| Crystal | Space group | Case | Functional | Remark | Result |
|---|---|---|---|---|---|
| β-AlInxGa1−xO3 (x = 0.25)/β-Ga2O3 heterojunction, strained to β-Al1.5Ga0.5O3 (−201) | - | - | an ML model of a dielectric-dependent hybrid+SOC | this method failed a lab check | conduction band offset (second layer relative to the first layer) -0.60 eV |
| In0.25Al0.75As0.3125Sb0.6875/In0.875Al0.125As0.9375P0.0625 heterojunction, strained to GaSb (110) | - | - | ML-HSE06+SOC | this method failed a lab check | conduction band offset (second layer relative to the first layer) -1.21 eV |
| Ga2AsSb channel with a Sn0.6Nb0.4O2.2 dielectric | - | - | ML-r2SCAN with hybrid band edges | a learned potential made the glass; this method failed a lab check | CBO (insulator minus the semiconductor) 0.45 eV |
| Si-Ga-Zn-O glass (cation ratio Si:Ga:Zn = 58:32:10) | - | - | ML-r2SCAN+rVV10 | a learned potential made the glass | mass density (ρ) 3.16 g cm⁻³ |
| C2Mo3 | Pnma, #62 | (100) face | ML-r2SCAN | - | adsorption energy E_ads of H at the r2SCAN level -0.84 eV |
| amorphous Zr46Mo33Si21 oxide | - | - | ML-r2SCAN+rVV10 | a learned potential made the glass | energy of formation ΔE_f -3.00 eV/atom |
| amorphous Si25Ge23Se52 | - | - | ML-r2SCAN+rVV10 | a learned potential made the glass | mass density (ρ) 3.87 g cm⁻³ |
| C14H10F2Se2 | P21/c, #14 | - | ML-r2SCAN+rVV10 | - | hole eff. mass 4.7 m_e |
| Ta9VO25 | I-4 | W on Ta's site, in the growth that favours it most | ML-r2SCAN with HSE06 band edges | further charges may be stable | formation energy (E_F = E_g/2) -0.46 eV |
| AsGa3V4 | P63/mmc, #194 | - | ML-r2SCAN | - | unscreened plasma frequency 2.03 eV |
| GaMgN3Si | Cm, #8 | - | ML-r2SCAN | - | α_V/3 at room temperature 3.5 10⁻⁶/K |
| CrO6Rh2 | I-42m, #121 | - | ML-r2SCAN | without LO-TO splitting | highest-frequency Γ mode without LO–TO splitting 747 cm-1 |
| CrAgP2S6 bilayer | - | - | ML-r2SCAN+rVV10 | this method failed a lab check | interlayer separation energy 0.252 J m-2 |
| gadolinium indate | Pnma, #62 | vacancy on the oxygen sublattice | ML-r2SCAN with HSE06 band edges | further charges may be stable | (0/+) donor level above the valence band 2.86 eV |
| Fr2PdS2 | Immm | - | ML-r2SCAN and r2SCAN+rVV10 | - | ε(0) 9.4 |
| NbAu2 on 4H-SiC(000-1) | - | - | ML-r2SCAN | - | specific interface energy γ_i 1.78 J m-2 |
| Sr9AgIr2O14 | Pnma | - | ML-r2SCAN | - | E_f -2.37 eV/atom |
| LaIrGe | P4/nmm | - | ML-r2SCAN+rVV10 | - | bulk modulus K 84 GPa |
| SiHf2Te4 bilayer | - | - | ML-r2SCAN+rVV10 | this method failed a lab check | interlayer separation energy 0.336 J m-2 |
| cotunnite-type magnesium hydride | - | vacancy on the hydrogen sublattice | ML-DD-RSH-CAM | further charges may be stable | (0/+) donor level above the valence band 3.80 eV |
| I4/mmm KAgO(110) on I41/amd YPO4(100) | - | - | ML-r2SCAN+rVV10 with HSE06 band edges | - | valence band offset (film relative to the substrate) 2.01 eV |
| SrHo2S4 | Pnma | - | ML-r2SCAN+rVV10 | - | electron effective mass m* 0.52 m_e |
| CsGaTe3 | P21/c | - | ML-r2SCAN+rVV10 | - | isotopically pure average lattice thermal conductivity at room temperature (r2SCAN, BTE) 0.33 W m⁻¹ K⁻¹ |
| orthorhombic Gd3NbO7(111)/cubic InP(110) junction | - | - | ML-r2SCAN+rVV10 with HSE06 band edges | 4f levels left out | valence band offset (film relative to the substrate) -2.33 eV |
| As6PbPd21Si | Fm-3m, #225 | - | ML-r2SCAN | - | E_f -0.35 eV/atom |
| Ag4LaSc3 | P4/mmm, #123 | Sc and Ag on each other's sites, charge: 0 | ML-r2SCAN | - | site-exchange energy for two neighboring atoms 0.99 eV |
| Cd4Cs4Er4O9Te3 | Cmcm, #63 | - | ML-r2SCAN | - | high-frequency dielectric constant ε_∞ (r2SCAN) 4.62 |
| AlxGa1−xP (x = 0.8125)/Al0.75Ga0.25As0.75P0.25 heterojunction, strained to GaAs (001) | - | - | ML-HSE06+SOC | this method failed a lab check | valence band offset (first layer relative to the second layer) -0.29 eV |
| zirconium triselenide | P21/m, #11 | fluorine-for-selenium substitution | ML-DD-RSH-CAM | further charges may be stable | (0/+) donor level above the valence band 1.10 eV |
| cubic InAs(110)/cubic Cu3TaS4(110) junction, lattice match 2 | - | - | ML-r2SCAN+rVV10 with HSE06 band edges | - | valence band offset (film relative to the substrate) 0.70 eV |
| BiLu2S8Ti2 | Pm, #6 | - | ML-r2SCAN | - | bulk modulus K 50.5 GPa |
| BGdNi2Ru2 | Cmm2, #35 | (041) face | ML-r2SCAN | - | surface energy 2.17 J m-2 |